Surrogate-model predictions

Formula  Functional  Remark  Ideal work of separation [J/m²]
Hf (0001) deposited on CdSnP2 (110)  estimated r2SCAN+rVV10  this method failed a lab check: work of separation  2.87
MgAg (110) deposited on hexagonal NbN (10-11)  estimated r2SCAN+rVV10  -  2.53
PrHg (110) deposited on LaRh2 (110)  estimated r2SCAN+rVV10  -  2.87
Pn-3m SiC2N4(100) on P42/mnm ZnF2(100)  estimated r2SCAN+rVV10  -  1.23
LaMg2 (100) deposited on ZrW2 (100)  estimated r2SCAN+rVV10  -  3.09
Pbcn V2C(110) on Pca21 ZrO2(110)  estimated r2SCAN+rVV10  this method failed a lab check: work of separation  3.54
ZnSe (110) deposited on K2SnCl6 (110)  estimated r2SCAN+rVV10  -  0.2
RuO2 (100) deposited on BaMg2P2 (0001)  estimated r2SCAN+rVV10  this method failed a lab check: work of separation  1.36
Pnma LaYO3(110) on Pnma CaH2(001)  estimated r2SCAN+rVV10  -  1.19
RuAl (110) on Li3PO4 (110)  estimated r2SCAN+rVV10  this method failed a lab check: a work of adhesion's change between two substrates  0.53
Pm-3m ErMg(110) on Fd-3m La2Hf2O7(110)  estimated r2SCAN+rVV10  this method failed a lab check: work of separation  1.25
CoSi (110) deposited on IrO2 (100)  estimated r2SCAN+rVV10  -  3.7
LuIr2 (110) deposited on HgPo (110)  estimated r2SCAN+rVV10  -  2.66
Ir (001) on Nb-terminated NbB2 (0001)  estimated r2SCAN+rVV10  this method has passed no lab check, and failed one on pairs that react  7.17
CsS (010) deposited on CuPN2 (100)  estimated r2SCAN+rVV10  -  0.87
HfTe2 (0001) deposited on Zr5Te6 (10-10)  estimated r2SCAN+rVV10  -  0.27
Ti6Ge5 (010) deposited on RuB2 (110)  estimated r2SCAN+rVV10  -  3.51
MoSe2 (0001) deposited on CuInSe2 (101)  estimated r2SCAN+rVV10  -  0.23
Ir (111) deposited on TaSi2 (10-11)  estimated r2SCAN+rVV10  -  4.71
V (110) deposited on NiMnSb (110)  estimated r2SCAN+rVV10  -  4.13
P63/mmc PtSb(10-11) on Im-3m Nb(110)  estimated r2SCAN+rVV10  -  3.34
VTc (111) deposited on AlSb (111)A  estimated r2SCAN+rVV10  this method failed a lab check: work of separation  3.75
ZrRh3 (100) deposited on VB2 (10-11)  estimated r2SCAN+rVV10  -  4.35
Ce (001) on SrF2 (110)  estimated r2SCAN+rVV10  this method failed a lab check: a work of adhesion's change between two substrates  0.67
Al (111) deposited on c-BN (110)  estimated r2SCAN+rVV10  this method failed a lab check: work of separation  1.16
Ca (111) on VN (001)  estimated r2SCAN+rVV10  this method has passed no lab check, and failed one on pairs that react  1.56
Ti8C5 (01-15) deposited on Au (111)  estimated r2SCAN+rVV10  -  3.23
LaYO3 (100) deposited on GaSb (110)  estimated r2SCAN+rVV10  -  1.29
YCo5 (10-10) deposited on GaF3 (01-12)  estimated r2SCAN+rVV10  this method failed a lab check: work of separation  2.05
HfB2 (11-20) deposited on BaAg2 (121)  estimated r2SCAN+rVV10  -  2.15
Fm-3m NdSe(100) on P63/mcm Y5Si3(10-10)  estimated r2SCAN+rVV10  -  1.55
P-3m1 HfS2(0001) on Fm-3m KF(100)  estimated r2SCAN+rVV10  -  0.2